The numbers that follow are not calculations or measurements: all are machine-learned estimates of what the specified method would give. Some random noise has been added.

If ML-HSE is used for an interstitial Co atom paired with a substitutional O impurity at the Ge site in zinc-blende SiGe (an ordered alloy), the resulting complex binding energy (positive means attraction) for neutral defects is about 1.8 eV.
For the binding energy for neutral pair from neutral constituents (positive means attraction) for Bi_Ge–Mo_Ge in Ge, the ML-HSE value is about 0.87 eV.
The ML-HSE value of the pairing energy (isolated defects minus complex) for neutral pair from neutral constituents for a complex of a bromine-on-silicon substitution and a magnesium-on-germanium substitution (Br_Si–Mg_Ge) in zincblende Si₀.₅Ge₀.₅ (long-range-ordered alloy) is 2.7 eV.
Estimated binding energy (positive if they attract) (between neutral defects) for the Zr–Ag complex (Zr_i–Ag_Ge) in zinc blende Si0.5Ge0.5 (ordered alloy structure) (ML-HSE): about 2.0 eV.
Question: For the complex formed when an extra tantalum atom between lattice sites joins a vacancy decorated with three Sb on adjacent substitutional sites in diamond cubic Si (Fd-3m), what is the trapping energy (energy released when the neutral cluster binds one more neutral interstitial) in ML-HSE? Answer: 2.2 eV.
Next is substitutional Pd paired with Cl in an interstitial position in diamond-cubic Ge, where ML-HSE puts the binding energy (neutral defects, energy cost of separating the pair) at 1.29 eV.
In ML-HSE, the complex binding energy (neutral defects, energy cost of separating the pair) associated with the S_i–Ti_i pair in diamond cubic silicon (Fd-3m) is 0.96 eV.
Applied to Zn on Si's site next to interstitial Al in diamond cubic Si (Fd-3m), ML-HSE gives the E_bind for neutral defects (isolated defects minus complex) as 2.41 eV.
For the association energy for neutral defects (energy cost of separating the pair) for interstitial Hf next to interstitial N in diamond-cubic Ge (Fd-3m), the ML-HSE value is 2.58 eV.
For the binding energy of the added interstitial of a single gold interstitial bound to a complex of one vacancy and one Al on adjoining lattice sites in silicon-I (remark: all defects neutral), ML-HSE yields 4.83 eV.
For the pairing energy for neutral pair from neutral constituents (energy cost of separating the pair) of P on Si's site next to interstitial Ni in zinc-blende SiGe (F-43m, an ordered alloy), ML-HSE yields 0.55 eV.
The table lists the ML-HSE binding energy Eb (neutral defects, energy cost of separating the pair) for N on Ge's site next to interstitial Mn in zinc-blende SiGe (F-43m, an ordered alloy) as 2.2 eV.
The ML-HSE result for the binding energy of the complex (isolated defects minus complex) for neutral pair from neutral constituents of the (Cu$_\text{Si}$–Mo$_\text{i}$) defect complex in silicon (Si) is 2.07 eV.
